A fitted model's guesses

With ML-r²SCAN, we obtain for the (010) surface of Co5Ni in C2/m an E_ads of NH3 (r2SCAN) of -0.9 eV.

Calculations on the (301) face of gold silicide (Au8Si) in I4/mmm with ML-r²SCAN yield an E_ads(F) from r2SCAN of -0.7 eV.

With ML-RPBE, we obtain for the (100) face of hafnium magnesium nitride (HfMg2N) in Cmmm an energy of oxygen adsorption with the revised Perdew–Burke–Ernzerhof (RPBE) functional of -2.3 eV.

Calculations on intermetallic TaIr3 (100) in Pm-3m with an ML model of the study of adsorption in HSE06+D4 (starting from r2SCAN's structures) yield an energy change on fluorine adsorption using the HSE06 hybrid functional with Grimme's D4 dispersion of -1.4 eV.

With ML-RPBE, we obtain for the (0001) face of tungsten aluminum sulfide (WAl3S6) in P6322 an energy of hydrogen adsorption with the revised Perdew–Burke–Ernzerhof (RPBE) functional of -0.2 eV.

With ML-r²SCAN, we obtain for intermetallic La3Y3Ga8Pd14 (10-17) in R-3m an E_ads of OOH (r2SCAN) of 1.7 eV.

Calculations on the (100) face of silver bismuth tin sulfide (AgBiSnS3) in P21/m with ML-r²SCAN yield an E_ads(O) from r2SCAN of 1.7 eV.

Calculations on LiO2SiTi2 (10-10) in P63/mmc with ML-r²SCAN yield an E_ads(Cl) from r2SCAN of -2.1 eV.

With ML-RPBE, we obtain for Al5NiP8Si2 (116) in I-4m2 an OOH adsorption energy (RPBE) of 2.8 eV.

Calculations on the (100) face of thorium tungsten carbide (ThWC2) in Fd-3m with ML-BEEF-vdW, on RPBE's structures yield a ΔE_ads of H* (DFT, BEEF-vdW) of -0.5 eV.

Calculations on the (0001) face of samarium platinum boride (SmPt4B) in P6/mmm with ML-BEEF-vdW, on RPBE's structures yield a ΔE_ads of O* (DFT, BEEF-vdW) of -0.2 eV.

With an ML model of the study of adsorption in HSE06 (starting from r2SCAN's structures), we obtain for the (12-1) surface of SbBO3 in P-1 a HSE06 adsorption energy of F of 1.3 eV.

With ML-RPBE, we obtain for intermetallic Ni2RhPt (101) in P4/mmm an OH adsorption energy (RPBE) of 0.1 eV.

Calculations on intermetallic NiPt6Cu5 (10-1) in P2/m with ML-RPBE yield an energy of oxygen adsorption with the revised Perdew–Burke–Ernzerhof (RPBE) functional of 0.9 eV.

With ML-r²SCAN, we obtain for the (001) face of strontium palladium sulfide (Sr5Pd4S) in P-4m2 an E_ads(O) from r2SCAN of -0.8 eV.

With an ML model of the study of adsorption in HSE06+D4 (starting from r2SCAN+rVV10's structures), we obtain for the (131) face of titanium vanadium zinc carbide (Ti9V12ZnC16) in Cmcm an energy change on oxygen adsorption using the HSE06 hybrid functional with Grimme's D4 dispersion of -2.5 eV.